Compound, Space group, System, Theory, Remark, Result
Mn2U2C3, "C2/m, No. 12", -, ML-DFT-r2SCAN, -, shear modulus G 89 GPa
Sc3TaCu2N2, Cm, (31-1) surface, ML-DFT-r2SCAN, -, vacuum work function 3.3 eV
Al2Ge2O5(OH)4 homobilayer, -, -, ML-r2SCAN+rVV10, this method failed a lab check, energy per unit area required to separate the layers 0.40 J m-2
Co2Ac2B2C, "C2/m, No. 12", -, ML-DFT-r2SCAN, -, shear modulus G 42 GPa
F-terminated diamond (111) covered by Sb, -, -, ML-r2SCAN with HSE06 band edges, this method failed a lab check, electron injection barrier 1.0 eV
bilayer GeS, -, -, ML-r2SCAN+rVV10, this method failed a lab check, energy per unit area required to separate the layers 0.46 J m-2
CsNa2As, Fm-3m, -, ML-r2SCAN+rVV10, -, me* 0.16 m_0
TaN (10-10) (P-62m)/tetragonal NbP (101) stack, -, -, ML-r2SCAN+rVV10, this method failed a lab check, work per unit area to separate the interface into two free surfaces 3.7 J m-2
HgP2, "P4_32_12, No. 96", "Fe substitutional on P, in the growth environment that most promotes this defect", ML-r2SCAN with HSE06 band edges, further charges may be stable, defect formation enthalpy with the Fermi energy at midgap 2.3 eV
RuNi2AlNbMn, "P3, No. 143", -, ML-DFT-r2SCAN, -, bulk modulus K 188 GPa
Ca3InN, Pm-3m, (210) surface, ML-DFT-r2SCAN, -, specific surface energy 0.9 J m-2
Mo3Fe7Ti9O33, "P4_2/mcm, No. 132", -, "ML-PBEsol+U, on the structure from r2SCAN+U", -, ε_inf 7.9
SnFeLa3, "P4mm, No. 99", -, ML-DFT-r2SCAN, -, shear modulus G 23 GPa
ZnO (000-1) covered by LaCu2, -, -, ML-r2SCAN with HSE06 band edges, this method failed a lab check, electron injection barrier -0.1 eV
SrPbS2, "Pmc2_1, No. 26", -, ML-r2SCAN+rVV10, -, "isotope-pure κph at room temperature, averaged over directions (BTE, r2SCAN) 1.9 W/m-K"
Na2PtH6, Fm-3m, "Pt migration by the interstitial mechanism, path: the easiest", ML-HSE06 on a learned potential's paths, -, migration barrier 0.9 eV